Estimates for ideal, clean interfaces

Fm-3m LaSb(100) on Pm-3m MgPd(110)
functional: ML-predicted r²SCAN+rVV10
work of separation: 1.4 J/m²

Fm-3m Cu(111) on I4/mmm Li2CN2(101)
functional: ML-predicted r²SCAN+rVV10
remark: this method failed a lab check: work of separation
work of separation: 0.6 J/m²

film of Au(110) on NiAl(110)
functional: ML-predicted r²SCAN+rVV10
work of separation: 3.1 J/m²

film of MgCu2(111) on TaB(001)
functional: ML-predicted r²SCAN+rVV10
work of separation: 3.9 J/m²

film of LaS(100) on CsAu(100)
functional: ML-predicted r²SCAN+rVV10
remark: this method failed a lab check: work of separation
work of separation: 0.6 J/m²

film of K(110) on CdP2(110)
functional: ML-predicted r²SCAN+rVV10
remark: this method failed a lab check: work of separation
work of separation: 0.9 J/m²

P6/mmm MgB2(10-10) on R-3m Pt2Te3(0001)
functional: ML-predicted r²SCAN+rVV10
work of separation: 1.2 J/m²

R32 Ni3Se2(10-11) on Pa-3 PdSb2(100)
functional: ML-predicted r²SCAN+rVV10
work of separation: 0.9 J/m²

Sr(111) on Ta2O5(111) (B-type pentoxide structure)
functional: ML-predicted r²SCAN+rVV10
remark: this method failed a lab check: a work of adhesion's change between two substrates
work of separation: 1.6 J/m²

film of TiAl3(001) on IrAs3(100)
functional: ML-predicted r²SCAN+rVV10
remark: this method failed a lab check: work of separation
work of separation: 2.5 J/m²

film of Nb5Te4(110) on VTc(111)
functional: ML-predicted r²SCAN+rVV10
work of separation: 2.3 J/m²

film of PrMg2(110) on AgGaSe2(101)
functional: ML-predicted r²SCAN+rVV10
remark: this method failed a lab check: work of separation
work of separation: 2 J/m²

film of RuO2(100) on CuGaS2(110)
functional: ML-predicted r²SCAN+rVV10
remark: this method failed a lab check: work of separation
work of separation: 0.8 J/m²

film of Na(110) on Bi2GeO5(100)
functional: ML-predicted r²SCAN+rVV10
remark: this method failed a lab check: work of separation
work of separation: 1.3 J/m²

film of Cu(100) on SrZn2P2(0001)
functional: ML-predicted r²SCAN+rVV10
remark: this method failed a lab check: work of separation
work of separation: 1.7 J/m²

Fdd2 Y3Ge5(001) on Fm-3m Ag(100)
functional: ML-predicted r²SCAN+rVV10
work of separation: 2.1 J/m²